ML estimates for materials that may not exist (not calculations).

LiFeIr3Ga (space group Amm2), (102) surface by ML-r2SCAN → surface energy 2.20 J/m²
rhombohedral Li₂Ti(OH)₆ (space group R3̄) by ML-r2SCAN+rVV10 → bulk modulus 45.7 GPa
monoclinic BaSc₂Ge₂O₈ (space group P2₁/c), Sc-on-Ge antisite, growth conditions giving the lowest defect formation energy by ML-r2SCAN with HSE06 band edges (remark: further charges may be stable) → formation energy with Fermi level in mid gap 1.33 eV
Sc₀.₆B₀.₄O₁.₅ on a GaN substrate by ML-r2SCAN with hybrid band edges (remark: a learned potential made the glass; this method failed a lab check) → electron barrier 2.66 eV
Fr2CrS2 (space group C2/m) by ML-r2SCAN+rVV10 → estimated band gap 0.83 eV
Ti3Nb on amorphous Al2O3 with 4.5 O/nm² between them by ML-r2SCAN (remark: a learned potential made the glass) → unrelaxed work of separation 2.85 J/m²
monoclinic Bi₂ScGaO₆ (space group P2₁/c), calculated at 300 K by ML-r2SCAN+U → isotopically pure lattice thermal conductivity 2.42 W/(m K)
orthorhombic Sc₄Cr₂Ge₅ (100) surface (space group Ibam) by ML-r2SCAN → surface energy 1.38 J/m²
orthorhombic CaZn₃O₄ (space group Pmn2₁) by ML-HSE06 → electronic permittivity 3.50
cubic ScCoPtAl (space group F4̄3m) by ML-r2SCAN → formation energy -0.91 eV per atom
P-6m2 TaN(10-10) on Cmcm InI(010) by ML-r2SCAN+rVV10 with HSE06 band edges (remark: this method failed a lab check) → electron barrier 1.63 eV
non-crystalline (Ta₂O₅)₀.₈₁₃(B₂O₃)₀.₀₅₆(ZrO₂)₀.₁₃₁ by ML-r2SCAN+rVV10 (remark: a learned potential made the glass) → density 7.15 g/cm³
orthorhombic Sr₂AgUS₅ (space group Cmc2₁) by ML-r2SCAN+rVV10 → hole mass 2.12 m_e
monoclinic K₃Ca(PO₄)₂ (space group Pm), neutral K vacancy defect, K-rich by ML-r2SCAN → formation energy 4.80 eV
Ti3Pt on InAlAs2(001) by ML-r2SCAN → interface energy 0.18 J/m²
monoclinic BiGaS₃ (110) surface (space group P2₁/m) by ML-r2SCAN → adsorption energy of CO by r2SCAN -0.32 eV
monoclinic NaMgBO₃ (space group C2/m) by ML-r2SCAN → electronic permittivity by r2SCAN 2.58
trigonal ordered ZnTe₀.₈S₀.₂ (space group P3m1) by ML-r2SCAN → static dielectric constant 10.3
orthorhombic MnCr₂N₃ (space group C222₁), neutral N vacancy defect, N-rich by ML-r2SCAN → formation energy 1.41 eV
Nd3H8Ge2O6Fe (space group P212121) by ML-r2SCAN+rVV10 → electron effective mass 15.4 electron masses
CdSe/AlAs0.125Sb0.875 on AlAs0.1875Sb0.8125(110) by ML-HSE06 with spin–orbit coupling (remark: this method failed a lab check) → hole barrier from the first layer into the second -1.15 eV
tetragonal Hf₁₄Ti₂Si₇GeC₈ (001) surface (space group P4mm) by ML-r2SCAN → surface energy 1.44 J/m²
3C-SiC(001)–YIn₃ interface by ML-r2SCAN with HSE06 band edges (remark: this method failed a lab check) → electron barrier 0.39 eV
non-crystalline Zn₀.₆₅Al₀.₃₅O₀.₈₂₆N₀.₂₃₃ by ML-r2SCAN with HSE06's shift (remark: a learned potential made the glass; this method failed a lab check) → estimated Tauc gap 2.76 eV